The following values are all machine-learning estimates of the named functional's results, rather than calculations or measurements. Some random noise has been added.

With exchange and correlation described by ML-HSE06, the defect binding energy (pair and separate parts all uncharged, positive means bound) for a pair of adjacent defects in monolayer WS2 comprising one As atom in place of a host S atom and Al occupying one W site is about 1.05 eV.
For the binding energy (energy released when two neutral defects form a neutral pair) for one H atom in place of a host Se atom next to the Ti_W substitutional defect in bulk 2H-WSe2, the ML-HSE06 value is 1.0 eV.
The ML-HSE06 data give the binding energy (neutral pair relative to its separate neutral parts, positive if bound) for a complex of one Y atom in place of a host Mo atom and C substituting for S at nearest-neighbour separation in MoS2 (P63/mmc) as 0.53 eV.
When an interstitial Ag atom directly beside Cr at a site normally held by Ga in In0.5Ga0.5As, with In and Ga in alternate (001) planes (the real alloy is mostly random) (remark: all defects neutral) is treated with ML-HSE06, the pairwise binding energy is 0.48 eV.
The predicted defect binding energy (pair and separate parts all uncharged, positive means bound) for a defect pair in monolayer WS2 with an adsorbed C atom next to the Mn_W substitutional defect, using ML-HSE06, is about 1.2 eV.
